Machine-learning estimates, not calculations

{"formula": "HfO2", "sg": "Pca21", "case": "1NN complex of the P-on-Hf substitution with interstitial N", "xc": "ML-predicted HSE06", "binding energy with the Fermi level at mid-gap [eV]": 1.43}
{"formula": "4H-SiC", "case": "Sr at a site normally held by Si immediately neighbouring substitutional Sb on the C site", "xc": "surrogate HSE06", "binding energy for E_F pinned at mid-gap [eV]": 1.34}